Surrogate-model predictions for real and hypothetical materials

We ran ML-DFT-r2SCAN on the (001) surface of TiSc (space group P4/mmm) and found that its workfunction is 3.34 eV.
When Li$_{2}$Ag$_{2}$P$_{4}$SeS$_{7}$ (space group C2, No. 5) is calculated with ML-DFT-r2SCAN, the bulk modulus is 34.2 GPa.
When a Nb$_{3}$Hf gate on a-SiO$_{2}$ is calculated with ML-DFT-r2SCAN (remark: a learned potential made the glass; this method failed a lab check), the EWF is 3.85 eV.
When Sr$_{7}$Zr(BO$_{3}$)$_{6}$ (space group R-3, No. 148) (at 300 kelvin) is calculated with ML-DFT-r2SCAN, the isotopically pure lattice thermal conductivity is 1.07 W/mK.
When Sr2CuIrO5 (space group Cc) is calculated with ML-r²SCAN+U, the electron effective mass m* is 5.3 m_0.
When the β-Al$_{0.25}$Ga$_{1.75}$O$_{3}$/β-In$_{0.5}$Ga$_{1.5}$O$_{3}$ heterojunction, (001) orientation, at the in-plane lattice constant of β-Ga$_{2}$O$_{3}$ is calculated with an ML model of a dielectric-dependent hybrid + SOC (remark: this method failed a lab check), the conduction band offset ΔE$_{c}$ (positive if lower in β-Al$_{0.25}$Ga$_{1.75}$O$_{3}$) is -0.53 eV.
We ran ML-r²SCAN+U on Li$_{2}$HfTeO$_{6}$ (space group P2, No. 3) and found that its shear modulus is 72 GPa.
When Lu$_{2}$MgSe$_{4}$ (space group Fd-3m, No. 227) (at 300 kelvin) is calculated with ML-r²SCAN+rVV10, the isotopically pure lattice thermal conductivity is 5.8 W/mK.